Learned estimates of DFT results for real and hypothetical materials (not first-principles results):

Task: estimate the ML-r2SCAN+rVV10 with HSE06 band edges result for Pb(111) on BaSO4(100) (baryte structure).
Answer: n-type Schottky barrier 3.05 eV

Q: What does ML-r2SCAN+rVV10 with HSE06 band edges give for Os(0001) on ThO$_2$(110) (fluorite type)?
A: The n-type Schottky barrier is 3.29 eV.